Surrogate-model predictions for possibly hypothetical materials (not first-principles results):

Q: What does ML-DFT (r2SCAN) give for Sr2Mg3Zn4Ni3Rh3Au2 [P4mm]?
A: The rigidity modulus is 39.0 GPa.